Estimates from a network trained on simulations for known or invented materials:

According to ML-DFT-r2SCAN, the (130) surface of BiMg2PO6 [Cmcm] has an ionization potential of 6.0 eV.

At the ML-HSE06 + spin-orbit coupling level, the Ge0.5625Si0.4375/Al0.5Ga0.5As0.5625P0.4375 heterojunction, strained to GaP (001) (remark: this method failed a lab check) shows a VBO (Si0.4375Ge0.5625 relative to Al0.5Ga0.5As0.5625P0.4375) of 0.7 eV.

At the ML-DFT-r2SCAN level, Na2Hf2As2O [#139] shows an intrinsic resistivity at 300 K of 55 uOhm cm.

At the ML-DFT-r2SCAN level, Mo3S4 on top of diamond (100) shows a specific interfacial energy of 4.3 J/m2.

At the ML-DFT-HSE06 level, Sr4SnP4 [#218] shows an estimated band gap of 1.9 eV.

At the ML-DFT-r2SCAN level, Rb4Na2ZnCoF12 [#225] shows an incompressibility of 47 GPa.

At the ML-r2SCAN+rVV10 level, KMg2AlO4 [P2/m] shows an estimated band gap of 5.1 eV.

According to ML-RPBE, the (331) surface of ScIrGa [#216] has a N adsorption energy (RPBE) of -0.7 eV.

At the ML-r2SCAN+rVV10 with HSE06 band edges level, F-43m SiGe(110) on Pnma Sr2Ge(001) shows a VBO (SiGe relative to Sr2Ge) of 0.0 eV.

According to ML-DFT-r2SCAN, CaSc2F8 [#12] has an electron band mass of 5 m_e.

According to ML-r2SCAN+U, Hf2U3P5O20F5 [#63] (remark: without LO-TO splitting) has a maximum zone-center phonon frequency (no LO-TO splitting) of 1203 cm-1.

At the ML-r2SCAN+rVV10 level, Pm-3m Ti3InN(100) on I-42d AgAlSe2(101) (remark: this method failed a lab check) shows a work of separation of 1.8 J/m2.